* I4/mcm BaTe2(101) on Pnma LaLuO3(111): ML-r2SCAN+rVV10 with HSE06 band edges valence band offset (BaTe2 relative to LaLuO3) 2.19 eV
* tetragonal SnF4(001)/pyrochlore La2Sn2O7(100) junction: ML-r2SCAN+rVV10 with HSE06 band edges valence band offset (SnF4 relative to La2Sn2O7) -3.99 eV
* I4/mmm Bi2O2Se(112) on P42/mnm TiO2(110), fit 2: ML-r2SCAN+rVV10 with HSE06 band edges valence band offset (Bi2O2Se relative to TiO2) 2.36 eV
* cubic AlAs(110)/trigonal Te(10-10) junction: ML-r2SCAN+rVV10 with HSE06 band edges valence band offset (AlAs relative to Te) -0.86 eV
* trigonal Se(10-10)/rhombohedral Al4C3(0001) junction: ML-r2SCAN+rVV10 with HSE06 band edges valence band offset (Se relative to Al4C3) -0.41 eV
* cubic NaCl(100)/1:2 ordered perovskite Ba3MgNb2O9(01-11) junction: ML-r2SCAN+rVV10 with HSE06 band edges valence band offset (NaCl relative to Ba3MgNb2O9) -0.08 eV
* hexagonal WSe2(0001)/zircon-type NbBO4(110) junction: ML-r2SCAN+rVV10 with HSE06 band edges valence band offset (WSe2 relative to NbBO4) 3.84 eV
* hexagonal PbI2(0001) [4H polytype]/cubic BaSnO3(100) junction: ML-r2SCAN+rVV10 with HSE06 band edges valence band offset (PbI2 relative to BaSnO3) -0.04 eV
* cubic ZnS(111)A/tetragonal ScPO4(110) junction: ML-r2SCAN+rVV10 with HSE06 band edges valence band offset (ZnS relative to ScPO4) 3.32 eV
* monoclinic Ba2Bi2O5(100)/tetragonal BaCu2O2(100) junction: ML-r2SCAN+rVV10 with HSE06 band edges valence band offset (Ba2Bi2O5 relative to BaCu2O2) -0.81 eV
* chalcopyrite AgGaTe2(110)/monoclinic Te2O5(100) junction, coincidence cell 2: ML-r2SCAN+rVV10 with HSE06 band edges valence band offset (AgGaTe2 relative to Te2O5) 2.53 eV
* 3R-CuCrO2(1-102)/orthorhombic LaRhO3(100) junction: ML-r2SCAN+rVV10 with HSE06 band edges valence band offset (CuCrO2 relative to LaRhO3) 0.03 eV
* monoclinic TiS3(001)/rhombohedral Ca2PI(0001) junction: ML-r2SCAN+rVV10 with HSE06 band edges valence band offset (TiS3 relative to Ca2PI) -0.19 eV
* tetragonal Ba2ZrO4(001)/tetragonal BaO2(001) junction: ML-r2SCAN+rVV10 with HSE06 band edges valence band offset (Ba2ZrO4 relative to BaO2) 0.20 eV
* monoclinic Cu2GeS3(010)/rhombohedral Sb2Te3(0001) junction: ML-r2SCAN+rVV10 with HSE06 band edges valence band offset (Cu2GeS3 relative to Sb2Te3) -0.39 eV
* Pnma GdAlO3(100) on Pnma K2SO4(010): ML-r2SCAN+rVV10 with HSE06 band edges (remark: 4f levels left out) valence band offset (GdAlO3 relative to K2SO4) 1.40 eV